Estimated by a model fitted to DFT

crystal & method & W$_{sep}$ [J/m2] \\
\hline
film of Os (10$\bar{1}$1) (P6$_3$/mmc) on YbIn (111) (Pm$\bar{3}$m) & ML-estimated r2SCAN+rVV10 & 3.45 \\
R-3m RbSmO2(10-11) on I4/mmm Sr4As2O(001) & ML-estimated r2SCAN+rVV10 & 0.33 \\